Machine-learning estimates, not calculations

Task: estimate the ML-r2SCAN result for interstitial Cr diffusion in C (space group Fd-3m) (diamond-cubic, charge 0).
Answer: migration barrier 3.03 eV

Task: estimate the ML-predicted r2SCAN result for vacancy-assisted Co on Si sites (with V_Si) in the -1 charge state in SiC (space group P63mc) (4H).
Answer: migration barrier 3.67 eV

Q: What does ML-predicted DFT-r2SCAN give for interstitial vanadium diffusion in zinc-blende gallium antimonide (space group F-43m) (charge state +2)?
A: The migration barrier is 1.22 eV.

Q: What does surrogate r2SCAN give for the interstitial Ag atom [+2] in GaP (zinc-blende)?
A: The migration enthalpy is 0.5 eV.

Q: What does ML-predicted r2SCAN give for the B_N-V_N pair in ZrN (space group Fm-3m) (rock-salt)?
A: The hopping barrier for long-range diffusion is 3.62 eV.

Task: estimate the ML-HSE06 result for K_Al with a neighbouring V_Al in charge state -5 in θ-Al2O3.
Answer: migration barrier 2.84 eV

Task: estimate the estimated r2SCAN result for the +1 state of the interstitial Co atom in ZrO2 (space group P21/c) (monoclinic).
Answer: hopping barrier for long-range diffusion 2.81 eV

Q: What does ML-HSE06 give for Si on interstitial sites [+4] in CdTe (zinc-blende)?
A: The migration barrier is 1.38 eV.

Q: What does ML-predicted r2SCAN give for vacancy-mediated Cl_Ti (V_Ti partner) in Ti (hcp)?
A: The migration barrier is 1 eV.

Q: What does ML-estimated HSE06 give for the +2 state of diffusing Bi interstitials in AlN (wurtzite)?
A: The kinetic barrier to long-range diffusion is 1.54 eV.

Q: What does ML-predicted r2SCAN give for Ge migration by the interstitial mechanism in WS2 (space group P63/mmc) (bulk 2H, charge 0)?
A: The rate-limiting migration barrier is 0.93 eV.

Task: estimate the estimated HSE06 result for interstitially diffusing Si in the -2 charge state in GaAs (space group F-43m) (zinc-blende).
Answer: migration enthalpy 0.94 eV